Approximate values from a learned model for known or invented materials (not simulated directly).

With ML-r²SCAN+rVV10, we obtain for Imma Zn2SnO4(010) [spinel (110)] on P-4m2 InGaP2(001) [zincblende (100)] (remark: this method failed a lab check) an ideal work of separation of 1.85 J/m2.

Calculations on Zr₃AlN(010) (Cmcm) covered by AgTaF₆(110) (P4₂/mcm) with ML-r²SCAN+rVV10 (remark: this method failed a lab check) yield an ideal work of separation of 2.96 J/m2.

With ML-r²SCAN+rVV10, we obtain for Fe₃Al₂Si₄(001) (Cmcm) covered by WC(101̄0) (P6̄m2) (remark: this method failed a lab check) an ideal work of separation of 4.19 J/m2.

Calculations on P63/mmc V2AlC(10-10) on Fm-3m Au(111) with ML-r²SCAN+rVV10 (remark: this method failed a lab check) yield an ideal work of separation of 2.44 J/m2.